Surrogate-model predictions

Q: What does ML-estimated r2SCAN+rVV10 give for LaRhO<sub>3</sub>(001) (Pnma) with a MoSi<sub>2</sub>(001) (I4/mmm) overlayer (remark: this method failed a lab check: work of separation)?
A: The work of separation (WoS) is 3.6 J m⁻².

Q: What does ML-estimated r2SCAN+rVV10 give for Ti<sub>8</sub>C<sub>5</sub>(01-12) (R-3m) with a Pd(100) (Fm-3m) overlayer?
A: The work of separation (WoS) is 4.1 J m⁻².

Q: What does ML-estimated r2SCAN+rVV10 give for P63/mmc ScTe(10-10) on I4/m Nb4N5(100)?
A: The work of separation (WoS) is 1.2 J m⁻².

Task: estimate the ML-estimated r2SCAN+rVV10 result for Pm-3m NdHg(110) on Pm-3m LaAlO3(110) (remark: this method failed a lab check: work of separation).
Answer: work of separation (WoS) 1.8 J m⁻²

Q: What does ML-estimated r2SCAN+rVV10 give for Sr(10-11) (P6<sub>3</sub>/mmc) with a Pt(110) (Fm-3m) overlayer?
A: The work of separation (WoS) is 3.6 J m⁻².

Task: estimate the ML-estimated r2SCAN+rVV10 result for Pm-3m YMg(100) on P63/mmc CuS(0001).
Answer: work of separation (WoS) 4.7 J m⁻²

Q: What does ML-estimated r2SCAN+rVV10 give for La<sub>2</sub>Zr<sub>2</sub>O<sub>7</sub>(110) (Fd-3m) with a TiTc(110) (Pm-3m) overlayer (remark: this method failed a lab check: work of separation)?
A: The work of separation (WoS) is 1.3 J m⁻².

Q: What does ML-estimated r2SCAN+rVV10 give for ZrSiS(001) (P4/nmm) with a HoTl(100) (Pm-3m) overlayer?
A: The work of separation (WoS) is 1.9 J m⁻².

Q: What does ML-estimated r2SCAN+rVV10 give for R-3c GaF3(01-12) on P-31m SrSb2O6(10-11)?
A: The work of separation (WoS) is 1.1 J m⁻².

Task: estimate the ML-estimated r2SCAN+rVV10 result for Bi(0001) (R-3m) with a RhTe(10-11) (P6<sub>3</sub>/mmc) overlayer.
Answer: work of separation (WoS) 0.9 J m⁻²

Task: estimate the ML-estimated r2SCAN+rVV10 result for Fd-3m LaRu2(100) on Cmce Bi2TeO6(010) (remark: this method failed a lab check: work of separation).
Answer: work of separation (WoS) 3 J m⁻²

Q: What does ML-estimated r2SCAN+rVV10 give for CoB(001) (Pnma) with a Ta<sub>3</sub>AlC<sub>2</sub>(0001) (P6<sub>3</sub>/mmc) overlayer?
A: The work of separation (WoS) is 6.8 J m⁻².

Q: What does ML-estimated r2SCAN+rVV10 give for Fm-3m Na2S(110) on Fd-3m ZnAl2O4(110)?
A: The work of separation (WoS) is 0.9 J m⁻².

Q: What does ML-estimated r2SCAN+rVV10 give for SrPo(100) (Fm-3m) with a Cu(111) (Fm-3m) overlayer (remark: this method failed a lab check: work of separation)?
A: The work of separation (WoS) is 1.1 J m⁻².

Task: estimate the ML-estimated r2SCAN+rVV10 result for In<sub>2</sub>O<sub>3</sub>(100) (Ia-3) with a ZnSiN<sub>2</sub>(010) (Pna2<sub>1</sub>) overlayer.
Answer: work of separation (WoS) 1.8 J m⁻²

Q: What does ML-estimated r2SCAN+rVV10 give for Cmcm YSi(010) on P63mc GaN(0001)A (remark: this method failed a lab check: work of separation)?
A: The work of separation (WoS) is 3.1 J m⁻².